two-layer HfNbS4; ML-r2SCAN+rVV10 (remark: this method failed a lab check); interlayer separation energy: 0.325 J m⁻²
two-layer VO(OH)2; ML-r2SCAN+rVV10 (remark: this method failed a lab check); interlayer separation energy: 0.933 J m⁻²
MgCl2 bilayer (space group No. 164); ML-r2SCAN+rVV10 (remark: this method failed a lab check); interlayer separation energy: 0.168 J m⁻²
Mn3Ge2O5(OH)4 bilayer (space group No. 185); ML-r2SCAN+rVV10 (remark: this method failed a lab check); interlayer separation energy: 0.441 J m⁻²
two-layer Sb2TeS2; ML-r2SCAN+rVV10 (remark: this method failed a lab check); interlayer separation energy: 0.298 J m⁻²
two-layer MoCdTeO6; ML-r2SCAN+rVV10 (remark: this method failed a lab check); interlayer separation energy: 0.552 J m⁻²
two-layer ZnBi2Te4; ML-r2SCAN+rVV10 (remark: this method failed a lab check); interlayer separation energy: 0.301 J m⁻²
two-layer ZrTe2; ML-r2SCAN+rVV10 (remark: this method failed a lab check); interlayer separation energy: 0.323 J m⁻²
two-layer AgGaP2Se6; ML-r2SCAN+rVV10 (remark: this method failed a lab check); interlayer separation energy: 0.266 J m⁻²
two-layer ThTe2I2; ML-r2SCAN+rVV10 (remark: this method failed a lab check); interlayer separation energy: 0.214 J m⁻²
two-layer NiOCl2; ML-r2SCAN+rVV10 (remark: this method failed a lab check); interlayer separation energy: 0.217 J m⁻²
two-layer V2O5; ML-r2SCAN+rVV10 (remark: this method failed a lab check); interlayer separation energy: 0.435 J m⁻²